{"formula": "CsHgBi", "sg": "P21/m", "xc": "ML-r²SCANh", "ε(0)": 14}
{"formula": "Nd2Ge2O7", "sg": "Fd-3m, cubic", "xc": "ML-HSE06", "remark": "4f levels left out", "predicted energy band gap [eV]": 4.4}
{"formula": "GeTeSeS glass (atomic ratio Ge:Te:Se:S = 60:6:10:24)", "xc": "ML-r²SCAN+rVV10", "remark": "a learned potential made the glass", "mass density ρm [g cm⁻³]": 4.5}
{"formula": "Si2SnGe", "sg": "I4/mcm, tetragonal", "xc": "ML-HSE06 with spin-orbit coupling", "predicted energy band gap [eV]": 0.2}
{"formula": "ScTi3Fe8Ge12", "sg": "R3m, rhombohedral", "xc": "ML-r2SCAN", "intraband plasma frequency [eV]": 1.4}
{"formula": "Lu7Ni8PdO24", "sg": "Pnma, orthorhombic", "xc": "ML-HSE06", "predicted energy band gap [eV]": 0.0}
{"formula": "Rb2KNpO4", "sg": "P2/c, monoclinic", "xc": "ML-HSE06", "predicted energy band gap [eV]": 3.2}
{"formula": "GeTeS glass (atomic ratio Ge:Te:S = 22:44:34)", "xc": "ML-r²SCAN+rVV10", "remark": "a learned potential made the glass", "Young's modulus E [GPa]": 18}
{"formula": "InxGa1−xAs (x = 0.4375)/In0.75Al0.25As0.375P0.625 interface, pseudomorphic on GaSb(001)", "xc": "ML-HSE06 + SOC", "remark": "this method failed a lab check", "VBM of In0.4375Ga0.5625As relative to In0.75Al0.25As0.375P0.625 [eV]": 0.3}
{"formula": "CsCa2Nb3O10", "sg": "P4/mmm, tetragonal", "xc": "ML-HSE06", "predicted energy band gap [eV]": 3.0}
{"formula": "Si–Li–B–O glass (21.6 at.% Si, 10.8 at.% Li, 7.6 at.% B and 60 at.% O)", "xc": "ML-r²SCAN+rVV10", "remark": "a learned potential made the glass", "mass density ρm [g cm⁻³]": 2.2}
{"formula": "Zn(0001) coating on X1 oxyorthosilicate-structured La2SiO5(100)", "xc": "ML-r²SCAN+rVV10 with HSE06 band edges", "barrier height ΦBn [eV]": 2.5}
{"formula": "Sb(0001) coating on CuAl2-structured Ni2B(101)", "xc": "ML-r²SCAN+rVV10", "remark": "this method failed a lab check", "work of separation (WoS) [J/m2]": 2.0}
{"formula": "La6Y2Co2BiRh", "sg": "R3m", "xc": "ML-r2SCAN", "intraband plasma frequency [eV]": 2.0}
{"formula": "YAsTeSe glass (atomic ratio Y:As:Te:Se = 29:26:18:27)", "xc": "ML-r²SCAN+rVV10", "remark": "a learned potential made the glass", "E_form [eV per atom]": -1.0}
{"formula": "Ag23S8Br8Cl", "sg": "Pm, monoclinic", "xc": "ML-r²SCANh", "predicted energy band gap [eV]": 1.6}
{"formula": "AgCd2AlO4", "sg": "I-42m, tetragonal", "case": "neutral O vacancy defect (VO), O-rich limit", "xc": "ML-r²SCAN+rVV10", "energy of formation [eV]": 3.2}
{"formula": "β-Ga2O3/β-Al0.25In0.5Ga1.25O3 interface, pseudomorphic on β-Ga2O3(001)", "xc": "an ML model of a dielectric-dependent hybrid + SOC", "remark": "this method failed a lab check", "VBM of β-Ga2O3 relative to β-Al0.25In0.5Ga1.25O3 [eV]": -0.2}
{"formula": "Zr4Ta3Co4NiAs8", "sg": "I4/mmm, tetragonal", "xc": "ML-r2SCAN", "formation enthalpy [eV per atom]": -0.7}
{"formula": "Sr3Al2P4", "sg": "C2/c, monoclinic", "xc": "ML-r2SCAN", "r2SCAN electronic dielectric constant": 7.2}
{"formula": "Tl(0001) coating on fluorite-structured BaF2(110)", "xc": "ML-r²SCAN+rVV10", "remark": "this method failed a lab check", "work of separation (WoS) [J/m2]": 0.3}
{"formula": "PbZrxSn1−xO3 (x = 0.25)/YxBi1−xScO3 (x = 0.5) interface, pseudomorphic on SrGeO3(001)", "xc": "an ML model of a dielectric-dependent hybrid + SOC", "remark": "this method failed a lab check", "CBM of Y0.5Bi0.5ScO3 relative to PbZr0.25Sn0.75O3 [eV]": 1.2}
{"formula": "Be22Hg5Te27", "sg": "Cc", "case": "(010) surface", "xc": "ML-r²SCAN+rVV10", "surface energy γ [J/m2]": 0.5}
{"formula": "Mo", "sg": "Pm-3n, cubic", "case": "Cu as a dilute alloying solute", "xc": "ML-r2SCAN", "dissolution energy from the elemental solute [eV]": 0.8}